Estimated by a model fitted to DFT

Calculations on the interface between Ta (110) and LaAlO3 (10−10) (rhombohedral perovskite structure) with surrogate r²SCAN+rVV10 (remark: this method failed a lab check: a work of adhesion's change between two substrates) yield a separation work of 1.88 J/m2.
With surrogate r²SCAN+rVV10, we obtain for AuSn (0001) (P63/mmc)/AgAlTe2 (101) (I-42d) (remark: this method failed a lab check: work of separation) an ideal work of separation (W_sep) of 1.06 J/m2.
With surrogate r²SCAN+rVV10, we obtain for TaAs2 (10-1) (C2/m)/Ag2SiO3 (010) (P212121) (remark: this method failed a lab check: work of separation) an ideal work of separation (W_sep) of 1.31 J/m2.
Calculations on TiAl (001) (P4/mmm)/CuAl2 (110) (I4/mcm) with surrogate r²SCAN+rVV10 yield an ideal work of separation (W_sep) of 4.06 J/m2.
With surrogate r²SCAN+rVV10, we obtain for Pm-3m YMg(111) on Pm-3m YZn(100) an ideal work of separation (W_sep) of 2.4 J/m2.
With surrogate r²SCAN+rVV10, we obtain for PbTiO3 (100) (P4mm)/Li2Se (110) (Fm-3m) an ideal work of separation (W_sep) of 1.01 J/m2.
With surrogate r²SCAN+rVV10, we obtain for P-3m1 NiTe2(0001) on C2/m NbTe2(20-1) an ideal work of separation (W_sep) of 0.43 J/m2.
With surrogate r²SCAN+rVV10, we obtain for Ni (111) (Fm-3m)/As2Se3 (010) (P21/c) (remark: this method failed a lab check: work of separation) an ideal work of separation (W_sep) of 1.9 J/m2.